compound & symmetry & functional & result \\
\hline
CaLa2TiN4 & P2/m & ML-r2SCAN+rVV10 & sound velocity v$_{T}$ (shear mode) 3.61 km/s \\
LaTl$_{3}$ & No. 59 & ML-r2SCAN & intensity reflection coefficient at 450 nm 59.3 % \\